A fitted model's guesses for real and hypothetical materials.

1. 4H-SiC covered by a-Pr0.7Al0.3O1.5: ML-r2SCAN with hybrid band edges (remark: a learned potential made the glass; this method failed a lab check; 4f levels left out) electron barrier 0.46 eV
2. Sc-Rh-Sn compound Sc2Rh3Sn [P-3m1, no. 164]: ML-r²SCAN formation energy -0.97 eV per atom
3. Al (111) in contact with MoO3 (100) (molybdite structure): ML-r2SCAN+rVV10 with HSE06 band edges electron barrier 0.34 eV
4. Ti-V-Ru compound TiV2Ru3 [P4/mmm, no. 123], (102) slab: ML-r²SCAN adsorption energy of CO by r2SCAN -2.48 eV
5. La6Au2Zn [Immm]: ML-r²SCAN plasma frequency 1.90 eV
6. fcc Pt, Sc in dilute solid solution: ML-r²SCAN heat of solution from its element -4.37 eV
7. Ba-Zn-Ag compound BaZnAg2 [Pm, no. 6]: ML-r²SCAN bulk modulus 41.3 GPa
8. BaSr5AsIrPd2 [P4/nmm, no. 129]: ML-r²SCAN estimated band gap 0.00 eV
9. SrHfO3/La0.5Bi0.5ScO3 heterojunction, (001) orientation, at the in-plane lattice constant of LaScO3: an ML model of a dielectric-dependent hybrid with spin–orbit coupling (remark: this method failed a lab check) hole barrier from the first layer into the second -1.23 eV
10. C10H8I2N2Zn [C2/c, no. 15]: ML-r2SCAN+rVV10 mean electron effective mass 5.9 electron masses
11. Ca-Y-Ir-Ga compound CaYIr2Ga [Imm2, no. 44]: ML-r²SCAN estimated band gap 0.00 eV
12. Ir (100)/α-In2Se3 monolayer (tetrahedral In down): ML-r2SCAN+rVV10 unrelaxed work of separation 2.89 J/m²
13. BiFe2O3 (bismuth iron oxide) [P21/m, no. 11], (001) slab: ML-r2SCAN+U+rVV10 surface energy 0.39 J/m²
14. IrO2 (110) contact on Ag2SiS3 (001): ML-r2SCAN+rVV10 with HSE06 band edges (remark: this method failed a lab check) electron barrier 1.75 eV
15. amorphous Al66Ba13Co13B8 oxide: ML-r2SCAN+rVV10 (remark: a learned potential made the glass) formation energy -3.04 eV/atom
16. (10-14)-oriented BrUSe surface [P3m1, no. 156]: ML-r2SCAN+rVV10 surface energy 0.45 J/m²
17. MnGe2Se3S [R3]: ML-r²SCAN bulk modulus 27.1 GPa
18. Pd (001) in contact with CaTiO3 (100) (orthorhombic perovskite structure): ML-r2SCAN+rVV10 with HSE06 band edges electron barrier 0.61 eV
19. HfMo2 (100) contact on CsAgO (110): ML-r2SCAN+rVV10 with HSE06 band edges (remark: this method failed a lab check) electron barrier 0.43 eV
20. TiO2 (101) [I41/amd]/RbNdSe2 (0001) junction: ML-r2SCAN+rVV10 (remark: this method failed a lab check) work of separation 0.36 J/m²
21. K2MgBr2Cl2 [I4/mmm, no. 139]: ML-HSE06 estimated band gap 5.64 eV
22. Na (110) in contact with LiNbO3 (11−20) (lithium niobate structure): ML-r2SCAN+rVV10 (remark: this method failed a lab check) work of separation 0.82 J/m²
23. Cu3NbSe4 (110)/InP (100) junction: ML-r2SCAN+rVV10 (remark: this method failed a lab check) work of separation 0.93 J/m²
24. Cu(C4H4N2)(OCN) [P212121, no. 19], V_{H}: ML-r2SCAN+rVV10 with HSE06 band edges (remark: further charges may be stable) transition level above valence band (0/-1) 1.32 eV